# Values estimated by a neural network

Q: What does ML-r2SCAN+rVV10 give for Sr(111)/quartz-structured GeO<sub>2</sub>(0001) (remark: this method failed a lab check)?
A: The work of separation is 2.23 J/m².

Task: estimate the ML-r2SCAN+rVV10 result for K(110) on ZrSiO4(101) (zircon structure) (remark: this method failed a lab check).
Answer: work of separation 0.86 J/m²

Q: What does ML-r2SCAN+rVV10 give for TiN(001) on MoO2(100) (tugarinovite structure) (remark: this method failed a lab check)?
A: The work of separation is 1.55 J/m².

Q: What does ML-r2SCAN+rVV10 give for K(110)/CaWO<sub>4</sub>(112) (remark: this method failed a lab check)?
A: The work of separation is 0.53 J/m².

Q: What does ML-r2SCAN+rVV10 give for W(110)/ZnAl<sub>2</sub>O<sub>4</sub>(001) (remark: this method failed a lab check)?
A: The work of separation is 1.24 J/m².

Q: What does ML-r2SCAN+rVV10 give for Re(0001)/RuO<sub>2</sub>(101) (remark: this method failed a lab check)?
A: The work of separation is 3.42 J/m².

Task: estimate the ML-r2SCAN+rVV10 result for CuPd(110)/WSi-ended W<sub>5</sub>Si<sub>3</sub>(110) (remark: this method failed a lab check).
Answer: work of separation 4.30 J/m²

Task: estimate the ML-r2SCAN+rVV10 result for Ba(110)/TiO2-ended BaTiO<sub>3</sub>(001) (remark: this method failed a lab check).
Answer: work of separation 2.20 J/m²